Machine-learning estimates, not calculations

estimated HSE06 gives a nearest-neighbor pair of Se substituting for Si and substitutional Pd on the Si sublattice in c-Si a binding energy associated with Pd_Si(0) + Se_Si(+1) → Pd_Si–Se_Si(+1) of 1.34 eV. surrogate HSE06 gives the nearest-neighbour pair of O at an interstitial site and Zr at a site normally held by C in 4H-SiC a binding energy associated with Zr_C(+1) + O_i(0) → Zr_C–O_i(+1) of 1.47 eV. surrogate HSE06 gives Na at a site normally held by Hf paired with an empty O lattice site at nearest-neighbour distance in m-HfO2 a E_B (neutral) of 6.95 eV.